{"compound": "Al₂GeTe₂", "space_group": "P2₁/m", "system": "neutral Te vacancy, Te-rich", "method": "ML-r²SCAN+rVV10", "formation energy [eV]": 2.97}
{"compound": "BaPtCuSn2", "space_group": "P21/m", "system": "neutral Cu vacancy, Cu-rich", "method": "ML-r2SCAN", "formation energy [eV]": 0.42}
{"compound": "BeGa₄S₇", "space_group": "Imm2", "system": "neutral S vacancy, S-rich", "method": "ML-r2SCAN", "formation energy [eV]": 1.71}
{"compound": "Y2O3", "space_group": "P-3m1", "system": "neutral O vacancy, O-rich", "method": "ML-r2SCAN", "formation energy [eV]": 6.72}
{"compound": "AgInSiS₄", "space_group": "I-4", "system": "neutral S vacancy, S-rich", "method": "ML-HSE06", "formation energy [eV]": 2.24}
{"compound": "Nb16Co3Si8", "space_group": "I4/mmm", "system": "neutral Co vacancy, Co-rich", "method": "ML-r2SCAN", "formation energy [eV]": 1.59}
{"compound": "Gd₃ThRu₃", "space_group": "R3m", "system": "neutral Gd vacancy, Gd-rich", "method": "ML-r2SCAN", "formation energy [eV]": 2.81}
{"compound": "Li2FePd3", "space_group": "Cmmm", "system": "neutral Li vacancy, Li-rich", "method": "ML-r2SCAN", "formation energy [eV]": 1.57}
{"compound": "C₁₆H₁₀CrO₆S", "space_group": "P2₁/m", "system": "neutral S vacancy, S-rich", "method": "ML-r2SCAN", "formation energy [eV]": 1.61}
{"compound": "CuGaSe2", "space_group": "I-42d", "system": "neutral Cu vacancy, Cu-rich", "method": "ML-r2SCAN", "formation energy [eV]": 0.14}
{"compound": "La₃FeC₃", "space_group": "Pnma", "system": "neutral La vacancy, La-rich", "method": "ML-r2SCAN", "formation energy [eV]": 2.85}
{"compound": "NiV₄S₈", "space_group": "P6₃/mmc", "system": "neutral vanadium vacancy, V-rich", "method": "ML-r2SCAN", "formation energy [eV]": 4.54}